formula; method; interface energy [J/m²]
CdS(0001) covered by YZn; ML-DFT (r2SCAN); -2.30
Ti3Ir on O-terminated diamond(001); ML-DFT (r2SCAN); -5.58
GaN(0001) covered by ScPt3; ML-DFT (r2SCAN); 1.16
H-terminated diamond(001) covered by Lu; ML-DFT (r2SCAN); 1.27
CdTe(001) covered by Ta2B; ML-DFT (r2SCAN); 1.42
SiGe(001) covered by AuAl2; ML-DFT (r2SCAN); 1.02
InAs(001) covered by Fe; ML-DFT (r2SCAN); 2.97
Mg5Ga2 on GaAs(001); ML-DFT (r2SCAN); 0.27
GaN(000-1) covered by NiZn; ML-DFT (r2SCAN); 1.52
NiAl on InP(110); ML-DFT (r2SCAN); 1.23
AlGaAs2(001) covered by Sc5Si3; ML-DFT (r2SCAN); -0.36
diamond(110) covered by HfRh; ML-DFT (r2SCAN); 3.25
Cd2SeTe(110) covered by HfW2; ML-DFT (r2SCAN); 0.91
ErZn12 on AlAs(001); ML-DFT (r2SCAN); 0.73
AlGaSb2(001) covered by IrGe; ML-DFT (r2SCAN); 0.46
Si(001) covered by NbPt2; ML-DFT (r2SCAN); -0.03
InAlP2(110) covered by Zr; ML-DFT (r2SCAN); -1.80
YB2 on InAs(001); ML-DFT (r2SCAN); 0.22
Si(110) covered by V3Sn; ML-DFT (r2SCAN); 0.26
ZnO(0001) covered by Nb3Ge; ML-DFT (r2SCAN); -1.53
Si(111) covered by W5Si3; ML-DFT (r2SCAN); 1.42
AlGaSb2(110) covered by NbTe2; ML-DFT (r2SCAN); 0.62
ZrSi on F-terminated diamond(110); ML-DFT (r2SCAN); -3.55
6H-SiC(0001) covered by V3Si; ML-DFT (r2SCAN); 2.06